Estimates, from a fitted model

# ML-estimated energy gap [eV]
La4Be3In6Ni2O20 = 3.02
Be4MoO7 = 3.82
KNbSe1.8S0.2O7 = 3.91
Sr2FeCu2S3O5 = 1.34
cesium hexabromoselenate(IV) = 2.19
MoS0.3Se1.7 = 1.61
CaC8O6F4 = 4.19
RbSbS0.1Se1.9 = 1.55